{"formula": "tetragonal GaInCuAgTe4", "sg": "I-4", "xc": "ML-HSE", "predicted band gap [eV]": 1.12}
{"formula": "amorphous Sb31Ge14Se55", "xc": "an ML model of a learned potential", "mass density [g/cc]": 4.97}
{"formula": "orthorhombic AlLi5Te4", "sg": "Pmmn", "case": "aluminum–lithium anti-site defect pair, charge: 0", "xc": "ML-r2SCAN+rVV10", "total energy change on exchanging the positions of two nearby atoms [eV]": 1.35}
{"formula": "rhombohedral SnPbNa2F6", "sg": "R3", "case": "(12-32)-oriented surface, from the bulk band edges", "xc": "ML-HSE", "ionization potential [eV]": 6.47}